a-GeSbTeSe (atomic ratio Ge:Sb:Te:Se = 24:36:32:8); an ML model of a learned potential; density: 5.67 g/cm³
amorphous Sc60Y40 oxynitride with 10% N; an ML model of a learned potential; density: 4.33 g/cm³
amorphous Al45Ta31Si24 oxide; an ML model of a learned potential; density: 4.24 g/cm³
amorphous Ge19Si15Te46Ga20; an ML model of a learned potential; density: 4.82 g/cm³